Estimates, from a fitted model

# ML-estimated band gap [electron volts]; ML-estimated heat of formation [eV/atom]; ML-estimated bulk modulus B [GPa]; ML-estimated thermal conductivity [W/(cm K)]; ML-estimated Debye temperature Θ_D [K]
orthorhombic HoCr0.56Fe0.44O3 (Pnma): 1.97, -3.04, 189, 0.0356, 484
Yb2Zn0.96Ba0.04S4: 2.55, -1.85, 70, 0.0219, 264
Rb2Li3Fe7PbO15: 1.83, -1.76, 95, 0.0319, 397
LiFeS2: 1.19, -0.92, 45.2, 0.077, 294
Zr0.83Ge0.17Se3: 1.12, -1.09, 35.6, 0.0156, 211
RbGaSe2: 2.71, -1.12, 23.8, 0.0147, 174
Tl2Sn(GeSe3)2: 1.42, -0.37, 22.7, 0.00460, 150
PrIn2.98Dy0.02S6: 1.13, -1.17, 68, 0.0099, 268
Bi2O7: 1.86, -0.48, 52, 0.0457, 258
Na2In2SeO3: 2.77, -1.68, 74, 0.0308, 337
Nd6Ba(SiSe7)2: 2.04, -1.79, 56, 0.0066, 230
Ga3InSnAg4S10: 2.20, -0.59, 47.8, 0.0062, 234
LiIn0.05Ga0.95Te2: 2.07, -0.71, 30.8, 0.0370, 191
Pr0.3Gd0.7Tm3S6: 2.19, -2.33, 81, 0.0123, 278
Cs3Sb0.07Bi1.93Cl9: 3.10, -1.63, 13.7, 0.00298, 142
Rb6HgS4: 2.43, -1.15, 20.6, 0.0081, 153